# Learned estimates of DFT results (not first-principles results)

Formula	Symmetry	Method	Electron effective mass [electron masses]
Ag2Al2Se3Te	C2	ML-r2SCAN	0.176
Y₃BiO₆	Ibca	ML-r2SCAN+rVV10	1.48